## KTaO₃–SrSnO₃ heterointerface, strained to SrTiO₃ (001)
an ML model of a dielectric-dependent hybrid + SOC results
remark: this method failed a lab check
conduction band step from KTaO₃ to SrSnO₃: 0.48 eV

## (112̄3) Ca₂Mg₇NiTe₉ surface (R3m)
ML-r2SCAN+rVV10 results
ionization potential: 4.42 eV

## (100) C₂CaN₂Se₂ surface (C2/c)
ML-DFT (r2SCAN) results
surface energy per unit area: 0.16 J/m²

## Mo₃Re in contact with a-HfO₂
ML-DFT (r2SCAN) results
remark: a learned potential made the glass; this method failed a lab check
effective work function (EWF): 3.86 eV

## Ag₁₂Mg₂₅Pd₁₈Pt₃Y₂ (P2₁/m)
ML-DFT (r2SCAN) results
predicted VBM–CBM gap: 0.00 eV

## CuAu(110) [P4/mmm]/LiF(100) [Fm3̄m] contact
ML-r2SCAN+rVV10 with HSE06 band edges results
remark: this method failed a lab check
n-type Schottky barrier: 5.58 eV

## CrMnScTe₄ (Imma)
ML-r2SCAN+rVV10 results
enthalpy of formation: -0.80 eV per atom

## film of BaGeO₃(001) [P2₁2₁2₁] on BiFeO₃(112̄0) [R3c]
ML-r2SCAN+rVV10 with HSE06 band edges results
valence band step from BiFeO₃ to BaGeO₃: -1.47 eV

## As₃S₆Sc (P1̄)
ML-r2SCAN+rVV10 results
compression modulus: 22.6 GPa

## Nb₆O₁₆Sr (Amm2)
ML-hybrid DFT (HSE06) results
high-frequency relative permittivity: 5.19

## a-Se₇₃Sr₂₄B₃
ML-r2SCAN with HSE06's shift results
remark: a learned potential made the glass; this method failed a lab check
predicted Tauc band gap: 1.79 eV

## amorphous H44La33Hf23 oxide
ML-r2SCAN+rVV10 results
remark: a learned potential made the glass
per-atom formation energy: -3.16 eV per atom

## BaAc2PtO5 (P4/mbm), Sc on Ac's site, in the growth that favours it most
ML-r2SCAN with HSE06 band edges results
remark: further charges may be stable
defect formation energy E^f for a mid-gap Fermi level: 2.02 eV

## HfNTi₃ (Pmn2₁), V(N) (q = 0), N-rich
ML-DFT (r2SCAN) results
defect formation enthalpy ΔHf: 4.51 eV

## (0001) Co₈Cr₇HfMnTi₇ surface (R3̄m)
ML-DFT (r2SCAN) results
surface energy per unit area: 2.51 J/m²

## Al₇BN₈ (Cm)
ML-DFT (r2SCAN) results
electronic dielectric permittivity εel (r2SCAN meta-GGA): 4.38

## CoGa(110) [Pm3̄m] on FeSe₂(010) [Pnnm]
ML-r2SCAN+rVV10 results
remark: this method failed a lab check
ideal work of separation (W_sep): 1.70 J/m²

## monolayer PdSe₂/RuO₂(110) interface
ML-r2SCAN+rVV10 with HSE06 band edges results
remark: this method failed a lab check
n-type Schottky barrier: 1.33 eV

## Ti₂AlN(0001) [P6₃/mmc]/CdSe(110) [F4̄3m] contact
ML-r2SCAN+rVV10 with HSE06 band edges results
remark: this method failed a lab check
n-type Schottky barrier: -0.41 eV

## GeSe₂ (I4̄2d), Sb(Ge)
ML-hybrid DFT (HSE06) results
remark: further charges may be stable
ε(+1/0) − Ev: 1.14 eV

## Zn₀.₆₂₅Mg₀.₃₇₅O–GaN heterointerface, strained to GaN (101̄0)
ML-HSE06 + SOC results
remark: this method failed a lab check
valence band step from GaN to Mg₀.₃₇₅Zn₀.₆₂₅O: -0.30 eV

## Ba2RhPdSn4 (Amm2)
ML-DFT (r2SCAN) results
predicted VBM–CBM gap: 0.00 eV

## crystalline WMg in contact with a-ZrO₂
ML-DFT (r2SCAN) results
remark: a learned potential made the glass
unrelaxed work of adhesion: 3.08 J/m²

## film of MoSe₂(0001) [P6₃/mmc] on ZnSb₂O₆(101) [P4₂/mnm]
ML-r2SCAN+rVV10 with HSE06 band edges results
valence band step from ZnSb₂O₆ to MoSe₂: 2.67 eV